Surrogate-model predictions

rutile SnO2 (space group P4_2/mnm), C_O–Ta_Sn complex by surrogate HSE06 hybrid DFT -> binding energy of the complex (energy released on pairing) for Fermi level at the conduction band minimum 0.44 eV
AlN, La_Al–S_N complex by surrogate HSE06 hybrid DFT (remark: shallow levels aren't counted) -> (2+/+) CTL above the VBM 0.19 eV
wurtzite BeO (space group P63mc), As on O's site next to interstitial F by surrogate HSE06 hybrid DFT -> binding energy of the complex (energy released on pairing) for (As_O–F_i)^+ from As_O^+ + F_i^0 3.1 eV
InP, Cd_In–Sb_In complex by ML-estimated HSE06 hybrid DFT (remark: shallow levels aren't counted) -> (+/0) CTL above the VBM 1.11 eV
tetragonal ZrO2 (space group P4_2/nmc), S_i diffusion, q = 0 by surrogate HSE06 hybrid DFT -> migration barrier 0.99 eV
monoclinic HfO2 (space group P21/c), Mo on Hf's site next to interstitial Cr by ML-HSE06 hybrid DFT (remark: shallow levels aren't counted) -> (4+/3+) CTL above the VBM 2.05 eV
ZrHfO4 (space group Pc), As_O–As_Zr complex, ordered alloy by ML-predicted HSE06 hybrid DFT -> binding energy of the complex (energy released on pairing) for neutral pair from neutral constituents 3.04 eV
4H-SiC (space group P63mc), Sn on C's site next to interstitial H by ML-estimated HSE06 hybrid DFT (remark: shallow levels aren't counted) -> (+/-) CTL below the CBM 1.13 eV
Ge, Ga_Ge–Zn_Ge complex by ML-HSE06 hybrid DFT -> binding energy of the complex (energy released on pairing) for (Ga_Ge–Zn_Ge)^2- from Ga_Ge^- + Zn_Ge^2- + h⁺ -0.38 eV
CuAu-I ordered GaInAs2, Ge_In–Ti_In complex, ordered alloy by surrogate HSE06 hybrid DFT -> binding energy of the complex (energy released on pairing) for neutral pair from neutral constituents -0.3 eV
Si2N2O (space group Cmc21), Sb on Si's site next to Y on Si's site by ML-estimated HSE06 hybrid DFT -> binding energy of the complex (energy released on pairing) for neutral pair from neutral constituents 4.03 eV
α-Al2O3 (space group R-3c), Al on O's site next to Fe on Al's site by surrogate HSE06 hybrid DFT -> binding energy of the complex (energy released on pairing) for (Al_O–Fe_Al)^3- from Al_O^- + Fe_Al^2- 0.92 eV
beta-Ga2O3 (space group C2/m), Mg on Ga's site next to Re on Ga's site by surrogate HSE06 hybrid DFT -> binding energy of the complex (energy released on pairing) for Fermi level in the middle of the gap 0.87 eV
GaP, F_P–La_Ga complex by ML-HSE06 hybrid DFT -> binding energy of the complex (energy released on pairing) for Fermi level at the conduction band minimum 1.47 eV
zinc-blende ZnS, Cu_Zn–V_Zn complex by surrogate HSE06 hybrid DFT (remark: shallow levels aren't counted) -> (+/0) CTL above the VBM 0.21 eV
rutile GeO2 (space group P4_2/mnm), S_i diffusion, q = -2 by ML-estimated r2SCAN meta-GGA -> migration barrier 0.62 eV
CdTe, Ti_i diffusion, q = +1 by surrogate r2SCAN meta-GGA -> migration barrier 1.03 eV
bixbyite In2O3, Ag_In–P_O complex by surrogate HSE06 hybrid DFT -> binding energy of the complex (energy released on pairing) for (Ag_In–P_O)^3+ from Ag_In^2- + P_O^5+ 4.25 eV
hexagonal La2O3, As_La–N_O complex by estimated HSE06 hybrid DFT -> binding energy of the complex (energy released on pairing) for neutral pair from neutral constituents 1.02 eV
α-quartz SiO2, Y_Si–F_i complex by ML-predicted HSE06 hybrid DFT -> binding energy of the complex (energy released on pairing) for (Y_Si–F_i)^+ from Y_Si^0 + F_i^+ 1.87 eV
2H-WSe2, Ba_W–V_W complex by ML-HSE06 hybrid DFT (remark: shallow levels aren't counted) -> (0/-) CTL above the VBM 0.67 eV
ZnO, Zn_O–Zn_i complex by ML-HSE06 hybrid DFT (remark: shallow levels aren't counted) -> (6+/4+) CTL above the VBM 0.33 eV
wurtzite GaN (space group P63mc), Be on Ga's site next to interstitial Co by ML-HSE06 hybrid DFT -> binding energy of the complex (energy released on pairing) for neutral pair from neutral constituents 3.94 eV
bulk 2H-WS2 (space group P6_3/mmc), Br_i diffusion, q = -1 by ML-estimated r2SCAN meta-GGA -> migration barrier 1.02 eV